Crystal  Theory  Remark  Result
amorphous As60Ta25Sr15 oxide  ML-r²SCAN  a learned potential made the glass  estimated E_g (with band tails) 3.52 eV
a-AlGeS (atomic ratio Al:Ge:S = 17:10:73)  ML-HSE  a learned potential made the glass  estimated band gap E_g excluding band-tail states 2.94 eV
a-Te17.5La9.7Ti6.1Sr2.5O64.2  ML-HSE  a learned potential made the glass  estimated E_g (with band tails) 3.90 eV
a-Si24.3Sc8.6Mg2.9O64.3  ML-HSE  a learned potential made the glass  estimated E_g (with band tails) 5.65 eV
a-GaAsSbSe (atomic ratio Ga:As:Sb:Se = 11:15:21:53)  ML-HSE  a learned potential made the glass  estimated band gap E_g excluding band-tail states 1.95 eV
amorphous Al33Si31Mg31Y5 oxide  ML-r²SCAN  a learned potential made the glass  estimated E_g (with band tails) 4.23 eV
a-GeSiSeS (atomic ratio Ge:Si:Se:S = 35:13:39:13)  ML-r2SCAN+D3  a learned potential made the glass  estimated band gap E_g excluding band-tail states 1.66 eV
a-GeAsSbS (atomic ratio Ge:As:Sb:S = 9:24:24:43)  ML-r2SCAN+D3  a learned potential made the glass  estimated band gap E_g excluding band-tail states 1.56 eV
a-AsSbSeS (atomic ratio As:Sb:Se:S = 21:9:42:28)  ML-r2SCAN+D3  a learned potential made the glass  estimated band gap E_g excluding band-tail states 1.71 eV
a-Si–Al–O–N (33.3 at.% Si, 3.3 at.% Al, 46.9 at.% O and 16.5 at.% N)  ML-HSE  a learned potential made the glass  estimated E_g (with band tails) 4.92 eV
a-GaGeSeS (atomic ratio Ga:Ge:Se:S = 11:12:17:60)  ML-r2SCAN+D3  a learned potential made the glass  estimated band gap E_g excluding band-tail states 1.77 eV
a-Si18.9Al8.8Ta6.1O66.2  ML-r²SCAN  a learned potential made the glass  estimated E_g (with band tails) 3.81 eV
a-Si26.4Y8.3O65.3  ML-r²SCAN  a learned potential made the glass  estimated E_g (with band tails) 4.77 eV
a-Ga–Sc–O–N (36.4 at.% Ga, 8 at.% Sc, 34 at.% O and 21.7 at.% N)  ML-r²SCAN  a learned potential made the glass  estimated E_g (with band tails) 2.46 eV
amorphous Ge37Si18Se45  ML-r2SCAN+D3  a learned potential made the glass  estimated band gap E_g excluding band-tail states 1.46 eV
a-Ta–Si–O–N (22.1 at.% Ta, 9.9 at.% Si, 53.7 at.% O and 14.3 at.% N)  ML-r²SCAN  a learned potential made the glass  estimated E_g (with band tails) 2.71 eV